# Output of a DFT surrogate (not calculations)

Compound & Space group & System & Method & Remark & Acceptor ionization energy (0/-1) [eV] \\
\hline
Ag$_{2}$InGaO$_{4}$ & #164 & point defect Br$_{\mathrm{O}}$ & ML-r²SCAN with HSE06 band edges & further charges may be stable & 2.03 \\
Sr$_{5}$Sn$_{2}$O$_{9}$ & #136 & point defect Li$_{\mathrm{Sr}}$ & ML-r²SCAN with HSE06 band edges & further charges may be stable & 1.20 \\
NaCeSe$_{2}$ & #166 & point defect Sc$_{\mathrm{Ce}}$ & ML-r²SCAN with HSE06 band edges & further charges may be stable & 1.97 \\
Cu4GeO4 & Immm & O vacancy & ML-r²SCAN with HSE06 band edges & further charges may be stable & 1.35 \\
Na$_{2}$InIrS$_{4}$ & #13 & point defect Mn$_{\mathrm{Ir}}$ & ML-r²SCAN+rVV10 with HSE06 band edges & further charges may be stable & 1.11 \\
Li$_{8}$N$_{2}$Te & #109 & point defect N$_{\mathrm{i}}$ & ML-r²SCAN with HSE06 band edges & further charges may be stable & 2.15 \\
Na$_{4}$FeO$_{3}$ & #9 & point defect V$_{\mathrm{Fe}}$ & ML-DFT-HSE06 & further charges may be stable & 1.75 \\
Ca$_{3}$P$_{2}$Se$_{8}$ & #14 & point defect Ga$_{\mathrm{Ca}}$ & ML-r²SCAN+rVV10 with HSE06 band edges & further charges may be stable & 1.07 \\
K$_{7}$BaLa$_{7}$In$_{4}$Se$_{21}$ & #160 & point defect N$_{\mathrm{Se}}$ & ML-r²SCAN+rVV10 with HSE06 band edges & further charges may be stable & 0.75 \\
PtP$_{2}$O$_{6}$ & #53 & point defect N$_{\mathrm{O}}$ & ML-DFT-HSE06 & further charges may be stable & 1.16 \\
Y$_{2}$O$_{3}$ & #206 & point defect F$_{\mathrm{O}}$ & ML-r²SCAN with HSE06 band edges & further charges may be stable & 5.46 \\
ZnIr$_{2}$Se$_{4}$ & #227 & point defect Li$_{\mathrm{Zn}}$ & ML-DD-RSH-CAM & further charges may be stable & 0.07 \\
HfV$_{2}$O$_{7}$ & #205 & point defect Co$_{\mathrm{Hf}}$ & ML-r²SCAN with HSE06 band edges & further charges may be stable & 1.60 \\
Rb$_{4}$ThMo$_{4}$O$_{16}$ & #15 & point defect Zr$_{\mathrm{Th}}$ & ML-r²SCAN with HSE06 band edges & further charges may be stable & 4.99 \\
RbBaF$_{3}$ & #62 & point defect S$_{\mathrm{F}}$ & ML-DD-RSH-CAM & further charges may be stable & 7.06 \\
Bi4Ge3O12 & I-43d & Al on Ge's site & ML-r²SCAN with HSE06 band edges & further charges may be stable & 0.76 \\
K6Na3GaSb4 & P63/mmc & C on Sb's site & ML-r²SCAN+rVV10 with HSE06 band edges & further charges may be stable & 1.18 \\
Ba2SiO4 & Pnma & Ni on Si's site & ML-r²SCAN with HSE06 band edges & further charges may be stable & 2.18 \\
Cu$_{2}$MgSiSeS$_{3}$ & #8 & point defect Ga$_{\mathrm{Mg}}$ & ML-r²SCAN with HSE06 band edges & further charges may be stable & 1.92 \\
Li$_{3}$BSe$_{3}$ & #14 & point defect B$_{\mathrm{i}}$ & ML-DFT-HSE06 & further charges may be stable & 2.24 \\
CdZn$_{2}$Se$_{3}$ & #9 & point defect N$_{\mathrm{Se}}$ & ML-DFT-HSE06 & further charges may be stable & 0.06 \\
ZnAl10O16 & R3m & Fe on Zn's site & ML-DFT-HSE06 & further charges may be stable & 5.78 \\
LaAsO4 & I-42d & C on As's site & ML-DD-RSH-CAM & further charges may be stable & 3.51 \\
AgPd$_{2}$AuF$_{9}$ & #165 & point defect Ni$_{\mathrm{Au}}$ & ML-DFT-HSE06 & further charges may be stable & 1.05 \\